Approximate values from a learned model for possibly hypothetical materials (not simulated directly):

With ML-r²SCAN, we obtain for the Va$_{\mathrm{Al}}^{0}$ defect in Li$_{4}$Al$_{3}$Ge$_{3}$O$_{12}$At (space group P-43n, No. 218) (Al-rich) an E$_{f}$ of 12.67 eV. With ML-r2SCAN+rVV10, we obtain for MoSi$_{2}$(001) on PrOBr(001), fit 2 (remark: this method failed a lab check) a work of separation of 0.29 J/m². With an ML model of the study of a defect (r2SCAN, against HSE06's band edges), we obtain for the H$_{\mathrm{i}}$ defect in barium aluminum niobate (space group P-3m1, No. 164) (remark: further charges may be stable) a defect formation enthalpy at mid-gap E$_{F}$ under the growth conditions most favourable to the defect of 0.58 eV. With ML-r2SCAN+rVV10 with HSE06 band edges, we obtain for a V$_{2}$AlC(0001) contact on zinc-blende BN(110) (remark: this method failed a lab check) an n-type barrier height of 3.10 eV. With ML-r²SCAN, we obtain for AgIn$_{2}$S$_{3}$Br (space group R-3m, No. 166) an effective mass of electrons of 0.187 m₀. Calculations on Sr$_{2}$B$_{2}$O$_{5}$(001) on zinc-blende BN(100) with ML-r2SCAN+rVV10 (remark: this method failed a lab check) yield a work of separation of 1.91 J/m². With ML-r²SCAN, we obtain for Pd2Pt3Hg2Bi4 (space group R-3m) a bulk modulus of 96 GPa. Calculations on amorphous Sb28Se52Te20 with ML-HSE (remark: a learned potential made the glass) yield an estimated E$_{g}$ excluding tail states of 1.32 eV. With ML-r2SCAN+rVV10, we obtain for Sr$_{8}$AsP$_{3}$Br$_{4}$ (space group R-3m, No. 166) a hole mass of 3.6 m₀. Calculations on intermetallic CaAu$_{8}$Sn$_{2}$ (space group Immm, No. 71) with ML-r²SCAN yield a formation energy from the elements of -0.23 eV/atom. Calculations on amorphous Ta65Ti24Hf11 oxide with ML-r2SCAN+rVV10 (remark: a learned potential made the glass) yield an elastic modulus (E) of 101 GPa. With ML-HSE, we obtain for rubidium beryllium phosphate (space group Pnma, No. 62) a high-frequency dielectric constant ε$_{∞}$ of 2.43. Calculations on the interface between La(111) and CaMoO$_{4}$(001) (scheelite structure) with ML-r2SCAN+rVV10 (remark: this method failed a lab check) yield a work of separation of 1.89 J/m². Calculations on the (10-1) surface of CrSbS$_{4}$ (space group C2/m, No. 12) (from the bulk band edges) with ML-r2SCAN+rVV10 yield a VBM depth below vacuum of 6.20 eV. With ML-HSE, we obtain for the (100) surface of La$_{3}$Al$_{2}$CrInS$_{10}$ (space group Fdd2, No. 43) (from the bulk band edges) a VBM depth below vacuum of 5.48 eV. Calculations on the (100) surface of indium(III) antimonide (space group C2/m, No. 12) with ML-RPBE yield a γ$_{surf}$ of 0.07 J/m². Calculations on a dilute Bi solute in Au (space group P63/mmc) with ML-r²SCAN yield a heat of solution with respect to the pure elemental solute of 0.73 eV. Calculations on Sr2Ca2Au (space group C2/m) with ML-r²SCAN yield an unscreened plasma frequency of 2.53 eV. With ML-r2SCAN+rVV10, we obtain for monolayer BiOCl on RuO2(110) an unrelaxed interfacial cleavage energy of 0.43 J/m². With ML-r²SCAN, we obtain for ordered Hf$_{0.5}$Ti$_{0.5}$N (space group R-3m, No. 166) (remark: without LO-TO splitting) a maximum zone-center phonon frequency (no LO-TO splitting) of 576 1/cm. Calculations on the (100) surface of zirconium technetium silicide (Zr$_{2}$TcSi$_{2}$) (space group P4/mbm, No. 127) with ML-RPBE yield an E$_{ads}$ of OH (RPBE) of -1.79 eV. With ML-r2SCAN on a learned potential's paths, we obtain for S diffusion via vacancies in sulphur (space group Fm-3m, No. 225) (path: the easiest) an activation barrier for hopping of 0.66 eV. Calculations on Sb$_{4}$PS$_{4}$ (space group I4/mcm, No. 140) with ML-r²SCAN yield a formation energy from the elements of -0.07 eV/atom. Calculations on the interface between Mo$_{3}$Ge and ZnO(000-1) with ML-r²SCAN yield an interfacial energy γ of 0.71 J/m². Calculations on the (001) surface of Ca4RuIr2 (space group C2/m) with ML-r²SCAN yield an electron work function of 2.57 eV. Calculations on Y on N's site in Mg2YPN4 (space group Pmn21) with ML-HSE (remark: further charges may be stable) yield a trap level E$_{t}$ − E$_{v}$ (+/0) of 2.89 eV. Calculations on Sr$_{3}$Zn$_{4}$Ge$_{2}$Au$_{15}$ (space group R-3m, No. 166) with ML-r²SCAN yield an estimated band gap of 0.00 eV. With ML-r2SCAN with HSE06 band edges, we obtain for the interface between ZrOs and N-terminated diamond(111) (remark: this method failed a lab check) an n-type barrier height of 1.67 eV. With ML-r²SCAN, we obtain for Ba3La on amorphous SiO2 (remark: a learned potential made the glass; this method failed a lab check) an effective gate work function φ$_{m}$,eff of 2.85 eV. With ML-r²SCAN, we obtain for Rb4Ca10Sc11Al5Ag (space group P-3m1) an estimated band gap of 0.00 eV. With ML-HSE, we obtain for LiPb$_{3}$SiSe$_{4}$Br$_{3}$ (space group P6$_{3}$, No. 173) an estimated band gap of 2.99 eV. Calculations on interstitial H in Rb2Pd3S4 (space group Fmmm) with an ML model of the study of a defect (r2SCAN, against HSE06's band edges, with one trapped carrier's self-interaction removed) (remark: further charges may be stable) yield a defect formation enthalpy at mid-gap E$_{F}$ under the growth conditions most favourable to the defect of 1.61 eV.